Estimated by a model fitted to DFT

surrogate HSE06 gives the nearest-neighbour pair of Sr at a site normally held by Zr and substitutional Sb on the Zr site in monoclinic ZrO2 a binding energy (positive if they attract) (Sb_Zr(+1) + Sr_Zr(0) + h⁺ → Sb_Zr–Sr_Zr(+2)) of 0.61 eV.